Estimates, from a fitted model

For each compound: ML-estimated elastic stiffness constant C12 [gigapascals]; ML-estimated polycrystalline bulk modulus [gigapascals]; ML-estimated Debye θ [K]
NaLiSeO4: 27, 38.0, 379
Fe0.46Mn0.54: 90, 124, 436
Y0.6Ga0.4Te: 20, 35.9, 206
NaAgO3: 41, 44.8, 296
Tb0.96La0.04: 26, 39.0, 169
LiYH4: 19, 51, 583
Sn1.8Mg2.2: 27, 40.4, 265
Ag0.99Pd0.01: 90, 105, 227
FeCoRh: 160, 186, 364
VRhIn: 120, 151, 289
Mn3Al2(GeO4)3: 120, 172, 607
FePd6Ge3: 140, 164, 248
Ta2Cu3Au4: 150, 179, 237
K2NaBiBr6: 11, 15.4, 144
ScSb2Au: 73, 78, 193
Ba3Se4: 15, 35.7, 181
MgTa2Hg2Pb3S11: 32, 45.6, 196
PrBiO3: 65, 87, 277
YbI2.55F0.45: 10, 18.0, 120
Nb0.03Mo0.97: 160, 262, 451
Al3Ru: 90, 130, 485
BaS0.95P0.05: 20, 47.2, 239
Na3Si2I9O28: 15, 31.7, 265
Y4CrBr2O8: 79, 109, 384
Be5Ir: 79, 181, 651
NaK (Pm-3m): 4.0, 4.58, 119
Fe0.8Ti0.2: 100, 162, 446
Rb2SeBr6 (Fm-3m): 12, 16.1, 138
CoAsS4: 11, 34.8, 303
Nb5HP2: 140, 209, 438
Ta0.1W0.9: 200, 299, 368
Zr0.5Cr2.5: 120, 165, 441